Machine-learning estimates, not calculations

According to surrogate HSE06, Cu on Si's site next to Mg on Si's site in 4H-SiC (space group P63mc) (remark: shallow levels aren't counted) has a (-3/-4) level measured from the valence band maximum of 2.32 eV.
At the ML-predicted HSE06 level, the K_Hf-F_i pair in monoclinic HfO2 (space group P21/c) (remark: shallow levels aren't counted) shows a location of ε(0/-2) above the valence band edge of 1.26 eV.
According to estimated HSE06, an interstitial Co atom next to Ge occupying one Al site in α-Al2O3 (space group R-3c) has a binding energy (positive if they attract) (Ge_Al(+1) + Co_i(+3) → Ge_Al–Co_i(+4)) of -1.44 eV.